Estimates for ideal, clean interfaces

Task: estimate the ML-r2SCAN+rVV10 result for NiO(100) with a GaF3(10-14) overlayer.
Answer: work of separation 0.9 J/m²

Task: estimate the ML-r2SCAN+rVV10 result for YGa2(0001) with a NdCd(111) overlayer.
Answer: work of separation 2.2 J/m²